Estimated by a model fitted to DFT

formula & theory & remark & result \\
\hline
rhombohedral AlF$_3$(10$\bar{1}$4) on a cubic BaSe(100) substrate & estimated r2SCAN+rVV10 & - & interface separation energy 0.45 J/m2 \\
TiSi$_2$(010) [Cmcm] on an orthorhombic CrB$_4$(100) substrate & estimated r2SCAN+rVV10 & - & interface separation energy 4.47 J/m2 \\
cubic BP(110) on an orthorhombic La$_3$TaO$_7$(001) substrate & estimated r2SCAN+rVV10 & - & interface separation energy 0.87 J/m2 \\
VN(110) covered by Ti(0001) & estimated r2SCAN+rVV10 & this method has passed no lab check, and failed one on pairs that react & work of interfacial separation per unit area 5.15 J/m2 \\
cubic RuAl(110) on an orthorhombic Nb$_2$C(100) substrate & estimated r2SCAN+rVV10 & - & interface separation energy 3.65 J/m2 \\
Im-3m Mo(110) on Pm-3n Nb3Au(110) & estimated r2SCAN+rVV10 & - & interface separation energy 4.92 J/m2 \\
trigonal Ta$_2$N(10$\bar{1}$0) on a hexagonal TaSi$_2$(10$\bar{1}$1) substrate & estimated r2SCAN+rVV10 & - & interface separation energy 3.79 J/m2 \\
P63/mmc Co(0001) on Pm-3m LaSn3(110) & estimated r2SCAN+rVV10 & - & interface separation energy 2.3 J/m2 \\
Immm RbO(013) on F-43m ZnSe(110) & estimated r2SCAN+rVV10 & - & interface separation energy 0.21 J/m2 \\
monoclinic MgV$_2$O$_6$(001) on a monoclinic Y$_2$GeO$_5$(20$\bar{1}$) substrate & estimated r2SCAN+rVV10 & - & interface separation energy 1.12 J/m2 \\
hexagonal Tm(0001) on a cubic LiGa(110) substrate & estimated r2SCAN+rVV10 & - & interface separation energy 2.2 J/m2 \\
Fm-3m Al(100) on P-4m2 InGaAs2(001) [zincblende (100)] & estimated r2SCAN+rVV10 & this method failed a lab check: work of separation & interface separation energy 1.12 J/m2 \\
hexagonal NiSb(0001) on a cubic Co$_2$MnSi(111) substrate & estimated r2SCAN+rVV10 & - & interface separation energy 4.87 J/m2 \\
cubic Al(111) on an orthorhombic Cu$_3$PSe$_4$(010) substrate & estimated r2SCAN+rVV10 & this method failed a lab check: work of separation & interface separation energy 1.05 J/m2 \\
cubic ZrB$_{12}$(111) on a hexagonal BN(0001) substrate & estimated r2SCAN+rVV10 & this method failed a lab check: work of separation & interface separation energy 0.41 J/m2 \\
P63/mmc PdTe(0001) on P-3m1 PdTe2(0001) & estimated r2SCAN+rVV10 & - & interface separation energy 1.81 J/m2 \\